Predictions of a model fitted to DFT for possibly hypothetical materials (not first-principles results).

We ran ML-DFT-r2SCAN on the (11-22) surface of LiV2Al2C (P63/mmc) and found that its E_vac − EF is 3.93 eV.
When Th16Bi7RhN16 (I4/mmm) is calculated with ML-DFT-r2SCAN, the Drude plasma frequency is 2.13 eV.